Predictions of a model fitted to DFT (not simulated directly):

CoSi2(111)/single-layer BiOBr contact by ML-r2SCAN+rVV10 → unrelaxed work of separation 0.28 J/m²